Approximate values from a learned model for possibly hypothetical materials:

[ML-DFT-r2SCAN] amorphous Al60Sc21Sr19 oxynitride with 22% N (remark: a learned potential made the glass): formation energy = -2.79 eV/atom
[ML-DFT-r2SCAN] amorphous Si67Y21Al12 oxide (remark: a learned potential made the glass): formation energy = -3.12 eV/atom
[ML-DFT-r2SCAN] a-SiTaAlOxNy (Si:Ta:Al = 55:35:10, O:N = 60:40) (remark: a learned potential made the glass): formation energy = -2.09 eV/atom
[ML-r²SCAN+D3] amorphous As37Ge63 (remark: a learned potential made the glass): formation energy = -0.07 eV/atom
[ML-DFT-r2SCAN] a-SiTiOxNy (Si:Ti = 96:4, O:N = 91:9) (remark: a learned potential made the glass): formation energy = -2.72 eV/atom
[ML-r²SCAN+D3] non-crystalline Sb17Se11S72 (at.%) (remark: a learned potential made the glass): formation energy = -0.01 eV/atom
[ML-DFT-r2SCAN] non-crystalline (Al2O3)0.407(Y2O3)0.22(SiO2)0.276(TiO2)0.098 (remark: a learned potential made the glass): formation energy = -3.29 eV/atom
[ML-r²SCAN+D3] non-crystalline Si33As11Sb14Se21S21 (at.%) (remark: a learned potential made the glass): formation energy = -0.23 eV/atom
[ML-r²SCAN+D3] non-crystalline Si30As4Te46S20 (at.%) (remark: a learned potential made the glass): formation energy = -0.15 eV/atom
[ML-DFT-r2SCAN] non-crystalline Si0.45Sc0.4Al0.15O1.5N0.15 (remark: a learned potential made the glass): formation energy = -3.06 eV/atom
[ML-r²SCAN+D3] non-crystalline As49S51 (at.%) (remark: a learned potential made the glass): formation energy = -0.03 eV/atom
[ML-r²SCAN+D3] non-crystalline Ge34Te14S52 (at.%) (remark: a learned potential made the glass): formation energy = -0.20 eV/atom
[ML-r²SCAN+D3] non-crystalline Ge32Si22Sb9Se4S33 (at.%) (remark: a learned potential made the glass): formation energy = -0.16 eV/atom
[ML-r²SCAN+D3] non-crystalline Ga8As11Sb22S59 (at.%) (remark: a learned potential made the glass): formation energy = -0.25 eV/atom
[ML-r²SCAN+D3] non-crystalline Si10Sb37Te10Se43 (at.%) (remark: a learned potential made the glass): formation energy = -0.16 eV/atom
[ML-DFT-r2SCAN] non-crystalline Sc0.58Si0.42O0.95N0.51 (remark: a learned potential made the glass): formation energy = -2.63 eV/atom